Machine-learning estimates for real and hypothetical materials (not first-principles results).

triclinic RhPbVO5 in P-1 by ML-HSE06, on the structure from r2SCAN+U => high-frequency dielectric constant ε∞ 5.7
hexagonal perovskite Ba5Ta4O15 by ML-r2SCAN meta-GGA => high-frequency dielectric constant ε∞ 4.4